Machine-learning estimates, not calculations

formula; functional; remark; work of separation W_sep [J/m2]
orthorhombic Ag3PS4(100) on hexagonal GaS(0001); ML-r2SCAN+rVV10; -; 0.27
cubic NiAl(111) on SiO2(001) (P4_12_12); ML-r2SCAN+rVV10; this method failed a lab check: work of separation; 2.24
perovskite Ti3AlN(110) on matlockite-type PbBrF(001); ML-r2SCAN+rVV10; this method failed a lab check: work of separation; 1.37
cubic LaS(100) on CrB-type TaB(010); ML-r2SCAN+rVV10; -; 2.26
fluorite-type PtIn2(111) on rhombohedral LaAlO3(01-12); ML-r2SCAN+rVV10; this method failed a lab check: work of separation; 1.12
Pm-3m TmAu(100) on Pnnm CrB4(101); ML-r2SCAN+rVV10; -; 3.43
C2/m NbTe2(10-1) on I4/m Hf5Te4(110); ML-r2SCAN+rVV10; -; 0.75
P63/mmc Hf(10-10) on P6/mmm YB2(10-10); ML-r2SCAN+rVV10; -; 5.29
Pm-3n Mo3Ga(110) on Pm-3m Ti3AlN(100); ML-r2SCAN+rVV10; -; 3.72
hexagonal Zr3Al3C5(0001) on bct In(001); ML-r2SCAN+rVV10; -; 1.79
rhombohedral NiS(11-20) on hexagonal Mo2GaC(10-12); ML-r2SCAN+rVV10; -; 2.03
hexagonal Ho(10-10) on cubic Pd3Sn(100); ML-r2SCAN+rVV10; -; 4.22